A fitted model's guesses for known or invented materials.

Al0.125Ga0.875As0.625P0.375/Al0.25Ga0.75P on GaP(001) was studied in ML-HSE06 + spin-orbit coupling (remark: this method failed a lab check), where its conduction-band edge of the second layer above that of the first layer equals -0.08 eV.

Within ML-HSE06 + spin-orbit coupling, the Zn0.5Cd0.5S0.375Se0.625/InxAl1−xAs (x = 0.6875) interface on InP(110) (remark: this method failed a lab check) is found to have a conduction-band edge of the second layer above that of the first layer of 0.15 eV.

Within ML-HSE06 + spin-orbit coupling, Al0.8125Ga0.1875P/In0.375Al0.625As0.5625P0.4375 on GaAs0.9375P0.0625(110) (remark: this method failed a lab check) is found to have a conduction-band edge of the second layer above that of the first layer of 0.13 eV.

Within ML-HSE06 + spin-orbit coupling, the cadmium selenide/InxAl1−xAs (x = 0.9375) interface on InP(110) (remark: this method failed a lab check) is found to have a conduction-band edge of the second layer above that of the first layer of -0.01 eV.

Within ML-HSE06 + spin-orbit coupling, the Al0.0625Ga0.9375As0.3125P0.6875/InxAl1−xP (x = 0.375) interface on In0.6875Al0.3125P(001) (remark: this method failed a lab check) is found to have a conduction-band edge of the second layer above that of the first layer of -0.02 eV.

Within ML-HSE06 + spin-orbit coupling, the InAs1−xPx (x = 0.3125)/AlxGa1−xSb (x = 0.9375) interface on InAs(001) (remark: this method failed a lab check) is found to have a conduction-band edge of the second layer above that of the first layer of 1.22 eV.

the Si1−xGex (x = 0.59375)/Si1−xGex (x = 0.125) interface on Si(001) was studied in ML-HSE06 + spin-orbit coupling (remark: this method failed a lab check), where its conduction-band edge of the second layer above that of the first layer equals -0.17 eV.

Within ML-HSE06 + spin-orbit coupling, the Si1−xGex (x = 0.34375)/Si1−xGex (x = 0.21875) interface on Si(001) (remark: this method failed a lab check) is found to have a conduction-band edge of the second layer above that of the first layer of -0.05 eV.